| Crystal | Functional | Remark | n-type SBH [eV] |
|---|---|---|---|
| hexagonal BN(0001) contacted by MnPt(110) | ML-r2SCAN+rVV10 with HSE06 band edges | this method failed a lab check | 2.60 |